Estimates, from a fitted model

# ML-estimated bandgap [electron volts]; ML-estimated Debye temperature [K]; ML-estimated modulus of compression [gigapascals]
NaCu3Sn2S6: 1.37, 270, 56
KNb3S2O12: 3.43, 360, 46.8
Ge0.14Sn0.86Bi4Te7: 0.18, 150, 35.5
La0.54Bi1.46S3: 0.98, 220, 49.4
FeIS: 1.61, 190, 22.9
GaP0.63Sb0.37: 1.59, 360, 77
KLi2N: 1.68, 370, 29.8
P-31m TlLiSe1.4S0.6: 1.43, 180, 32.6
KCoF4: 2.99, 340, 44.6
ZnIn2Se1.33Te2.67: 1.50, 190, 34.1
K2Hg2.7Mg0.3Sn2S8: 2.46, 170, 23.1
In4SnC4: 1.01, 290, 91
Ga2SrSe4: 2.93, 220, 34.5
B0.06Ga0.94As: 1.39, 350, 78
Rb1.7Cs0.3TiCu2S4: 2.16, 260, 34.6
BaCa0.04S2.96: 2.54, 250, 37.7
Yb2HgSe4: 1.38, 170, 61
Sc2MoO6: 3.30, 550, 168
NiNb0.8V1.2O6: 1.83, 500, 132
Ag7As0.3P0.7Se6: 1.06, 150, 42.4
Eu2AsCl: 1.20, 210, 37.2
I4/mcm Ba3InS3.98Se0.02Cl: 3.45, 220, 42.0
CsSnNdS3: 2.18, 190, 27.6
CsHgSbS3: 2.30, 140, 18.7